Approximate values from a learned model for materials that may not exist (not calculations):

ML-r²SCAN run on Cd2InMo3Se8 in #166, (02-21) facet finished: E_surf = 0.64 J m⁻²
ML-r²SCAN run on MnPt5Zn4 in #123 finished: predicted bandgap = 0.00 eV
ML-r²SCAN run on As in #227, at T = 300 K finished: lattice thermal conductivity without isotope scattering = 25.3 W m-1 K-1
ML-r²SCAN run on Sr2Pt5Cu5 in #47, (001) facet finished: E_surf = 1.46 J m⁻²
ML-RPBE run on Li2BeSb in #225, (111) facet finished: E_ad of H using RPBE = -0.26 eV
ML-r²SCAN+rVV10 run on amorphous SnO2-In2O3-GeO2 (18.3 mol% In2O3 and 10.7 mol% GeO2, balance SnO2) (remark: a learned potential made the glass) finished: elastic modulus = 118 GPa
ML-r²SCAN+rVV10 with HSE06 band edges run on Ba3P2Se8 in #14, F_Se defect, optimal growth conditions for forming the defect (remark: further charges may be stable) finished: formation energy with the Fermi level at midgap = 1.42 eV
ML-HSE run on Ca2AgSbO6 in #87, (001) facet, from the bulk band edges finished: ionization potential = 6.05 eV
ML-r²SCAN run on ZrH2S in #160 finished: hole mass = 0.227 m_0
ML-r²SCAN run on NiIr deposited on HfO2 (remark: a learned potential made the glass) finished: work per unit area to separate the interface without relaxation = 2.09 J m⁻²
ML-r²SCAN+rVV10 run on amorphous SiO2-Na2O-B2O3 (26.5 mol% Na2O and 9.5 mol% B2O3, balance SiO2) (remark: a learned potential made the glass) finished: per-atom formation energy = -2.70 eV/atom
ML-r²SCAN+rVV10 run on InGe3AsSe5S3 in #4 finished: ΔE_f = -0.35 eV/atom
ML-r²SCAN run on Sr3ScN3 in #176, (0001) facet, from the bulk band edges finished: ionization potential = 3.12 eV
ML-r²SCAN, quasi-harmonic to first order run on Ta4Si in Fmmm finished: average linear CTE at room temperature (r2SCAN) = 6.0 ppm/°C
ML-r²SCAN+rVV10 with HSE06 band edges run on Sr(001)–olivine-structured BeAl2O4(101) interface finished: E_c − E_F at the interface = 3.24 eV
ML-r²SCAN run on amorphous Si0.93Ca0.07O1.93 (remark: a learned potential made the glass) finished: static relative permittivity = 4.44
ML-r²SCAN run on Y3MgPdIr2Sn2 in #38 finished: incompressibility = 108 GPa
ML-r²SCAN+rVV10 run on LiCuI2 in I-42d, (102) surface finished: ionization potential = 5.28 eV
ML-r²SCAN run on Hf14CrGe7As8 in #4, As_Hf + Hf_As antisite pair, charge: 0 finished: ΔE for site exchange of a nearby atom pair = 4.19 eV
ML-r²SCANh run on Ag2HgSiSe4 in I-4 (remark: without LO-TO splitting) finished: highest optical phonon frequency at Γ = 409 cm-1
an ML model of a dielectric-dependent hybrid + SOC run on PbTiO3/Sr0.5Pb0.5Hf0.75Ti0.25O3 on CaZr0.75Ti0.25O3(001) (remark: this method failed a lab check) finished: hole barrier from PbTiO3 into Sr0.5Pb0.5Hf0.75Ti0.25O3 = 0.16 eV
ML-r²SCAN+U run on Na6CoCl8 in #166 finished: predicted bandgap = 3.46 eV
ML-r²SCAN with HSE06 band edges run on Ti2N/SiGe(110) metal-semiconductor junction (remark: this method failed a lab check) finished: E_c − E_F at the interface = 0.63 eV
ML-r²SCAN run on CeFe4Al8 in I4/mmm, (111) surface finished: E_surf = 1.77 J m⁻²